Surrogate-model predictions

When P-3m1 SrMg2As2(10-11) on P-3m1 BaMg2P2(10-11) is calculated with estimated r²SCAN+rVV10, the interface separation energy is 1.3 J m-2.

We ran estimated r²SCAN+rVV10 on ScPt3(111)/PbO(100) (remark: this method failed a lab check: work of separation) and found that its interface separation energy is 1.1 J m-2.

When Fm-3m ThP(100) on R-3m KErTe2(10-14) is calculated with estimated r²SCAN+rVV10 (remark: this method failed a lab check: work of separation), the interface separation energy is 0.8 J m-2.

We ran estimated r²SCAN+rVV10 on Ni3B(011)/Nb2C(100) and found that its interface separation energy is 4.4 J m-2.

When AgGaSe2(101)/CuScS2(11-20) is calculated with estimated r²SCAN+rVV10, the interface separation energy is 0.7 J m-2.

We ran estimated r²SCAN+rVV10 on NiAl(110)/Ti3Se4(10-10) and found that its interface separation energy is 1.4 J m-2.

We ran estimated r²SCAN+rVV10 on InSb(110)/NaHoS2(10-14) and found that its interface separation energy is 0.4 J m-2.

We ran estimated r²SCAN+rVV10 on TmIn3(100)/YZn(110) and found that its interface separation energy is 2.1 J m-2.

We ran estimated r²SCAN+rVV10 on Mo(100)/GdSb(100) and found that its interface separation energy is 3.4 J m-2.

When Ag2O(110)/NaBiO3(0001) is calculated with estimated r²SCAN+rVV10, the interface separation energy is 0.9 J m-2.

When LaYO3(001)/CuAlTe2(110) is calculated with estimated r²SCAN+rVV10, the interface separation energy is 1.6 J m-2.

We ran estimated r²SCAN+rVV10 on TaRu(101)/tetragonal YSi2(103) and found that its interface separation energy is 3.4 J m-2.

When SrZnF4(001)/CdO(100) is calculated with estimated r²SCAN+rVV10, the interface separation energy is 0.7 J m-2.

We ran estimated r²SCAN+rVV10 on IrO2(101)/Pd3S(111) and found that its interface separation energy is 2.1 J m-2.

We ran estimated r²SCAN+rVV10 on AuZn(111)/YCo5(0001) and found that its interface separation energy is 3.5 J m-2.

We ran estimated r²SCAN+rVV10 on YI3(0001)/Na3As(0001) and found that its interface separation energy is 0.2 J m-2.

When Im-3m W(100) on P63/mmc Ti(0001) is calculated with estimated r²SCAN+rVV10, the interface separation energy is 5.6 J m-2.

We ran estimated r²SCAN+rVV10 on B6O(01-12)/CaMoO4(001) and found that its interface separation energy is 2.5 J m-2.

When CuAl2(110)/TbZn(110) is calculated with estimated r²SCAN+rVV10, the interface separation energy is 2.3 J m-2.

When LaCuO2(01-12)/Bi2O2S(110) is calculated with estimated r²SCAN+rVV10, the interface separation energy is 1 J m-2.

When CdO(100)/K2S3(010) is calculated with estimated r²SCAN+rVV10, the interface separation energy is 0.6 J m-2.

When BaAg2(011)/MoN(11-20) is calculated with estimated r²SCAN+rVV10, the interface separation energy is 1.7 J m-2.

We ran estimated r²SCAN+rVV10 on SrSn(001)/TbZn(100) and found that its interface separation energy is 1.7 J m-2.

We ran estimated r²SCAN+rVV10 on Mg(0001) on top of ScN(001) (rock salt structure) (remark: this method failed its lab check) and found that its work of interfacial separation per unit area is 1 J m-2.